1. α-GaF3(01-12) on a hexagonal perovskite Ba5Nb4O15(0001) substrate: ML-r2SCAN+rVV10 (remark: this method failed a lab check) work of separation 0.3 J/m²